Rough figures, taken from calculations and perturbed at random.

For Mg on Al's site next to a vacancy of N in wurtzite AlN (P63mc), the Eb for neutral defects (positive means attraction) expected from approximate HSE06 is about 4.1 eV.
Note that the approximate r2SCAN with HSE06 band edges p-type Schottky barrier height for ZrVSi on GaN(0001) (remark: this method failed its lab check) is 2.59 eV.
Q: What is the approximate HSE06 transition level ε(0/2+) measured from the VBM for Mg on Ga's site next to a vacancy of As in zinc-blende GaAs (F-43m)? A: about 0.05 eV.
At the approximate r²SCAN level, the transition level ε(3-/2-) measured from the VBM for a selenium–tungsten divacancy (VSe–VW) in 2H-tungsten diselenide (P63/mmc) (remark: v_Se–v_W(-3) may not be converged; the host may rearrange around v_Se–v_W(-2)) is about 1.0 eV.
